Properties predicted by machine learning for possibly hypothetical materials (not first-principles results)

According to an ML model of a dielectric-dependent hybrid + SOC, a β-Al0.75In0.5Ga0.75O3/β-Ga2O3 heterostructure grown on β-Al1.25In0.25Ga0.5O3(001) (remark: this method failed a lab check) has a valence band offset ΔEv (positive if lower in β-Ga2O3) of 0.16 eV.

According to an ML model of a dielectric-dependent hybrid + SOC, LaLuO3/BaZrO3 on KNbO3(001) (remark: this method failed a lab check) has a valence band offset ΔEv (positive if lower in BaZrO3) of 0.83 eV.

According to an ML model of a dielectric-dependent hybrid + SOC, a β-Al0.5In0.5GaO3/β-AlIn0.5Ga0.5O3 heterostructure grown on β-Ga2O3(−201) (remark: this method failed a lab check) has a valence band offset ΔEv (positive if lower in β-AlIn0.5Ga0.5O3) of 0.18 eV.

At the ML model of a dielectric-dependent hybrid + SOC level, a LaSc0.25In0.75O3/BiInO3 heterostructure grown on PbZr0.25Ti0.75O3(001) (remark: this method failed a lab check) shows a valence band offset ΔEv (positive if lower in BiInO3) of -0.70 eV.

According to an ML model of a dielectric-dependent hybrid + SOC, a β-(Al0.625Ga0.375)2O3/β-(Al0.75Ga0.25)2O3 heterostructure grown on β-Ga2O3(001) (remark: this method failed a lab check) has a valence band offset ΔEv (positive if lower in β-Al1.5Ga0.5O3) of 0.09 eV.

At the ML model of a dielectric-dependent hybrid + SOC level, KNbO3/La0.5Y0.5LuO3 on SrZr0.25Sn0.75O3(001) (remark: this method failed a lab check) shows a valence band offset ΔEv (positive if lower in La0.5Y0.5LuO3) of -0.23 eV.

According to an ML model of a dielectric-dependent hybrid + SOC, a β-(Al0.75In0.25)2O3/β-(In0.125Ga0.875)2O3 heterostructure grown on β-Al0.25Ga1.75O3(010) (remark: this method failed a lab check) has a valence band offset ΔEv (positive if lower in β-In0.25Ga1.75O3) of -0.19 eV.

According to an ML model of a dielectric-dependent hybrid + SOC, a β-Al0.25In0.25Ga1.5O3/β-AlIn0.25Ga0.75O3 heterostructure grown on β-Ga2O3(−201) (remark: this method failed a lab check) has a valence band offset ΔEv (positive if lower in β-AlIn0.25Ga0.75O3) of 0.18 eV.

According to an ML model of a dielectric-dependent hybrid + SOC, a BaHf0.75Ti0.25O3/PbTiO3 heterostructure grown on SrZr0.25Hf0.75O3(001) (remark: this method failed a lab check) has a valence band offset ΔEv (positive if lower in PbTiO3) of -1.20 eV.

At the ML model of a dielectric-dependent hybrid + SOC level, a β-Al0.75In0.25GaO3/β-(Al0.75Ga0.25)2O3 heterostructure grown on β-Ga2O3(−201) (remark: this method failed a lab check) shows a valence band offset ΔEv (positive if lower in β-Al1.5Ga0.5O3) of 0.42 eV.

According to an ML model of a dielectric-dependent hybrid + SOC, a β-Al0.75In0.25GaO3/β-(Al0.25Ga0.75)2O3 heterostructure grown on β-Al1.25Ga0.75O3(001) (remark: this method failed a lab check) has a valence band offset ΔEv (positive if lower in β-Al0.5Ga1.5O3) of 0.02 eV.

At the ML model of a dielectric-dependent hybrid + SOC level, a β-(In0.125Ga0.875)2O3/β-(Al0.625Ga0.375)2O3 heterostructure grown on β-Al0.25In0.25Ga1.5O3(−201) (remark: this method failed a lab check) shows a valence band offset ΔEv (positive if lower in β-Al1.25Ga0.75O3) of 0.34 eV.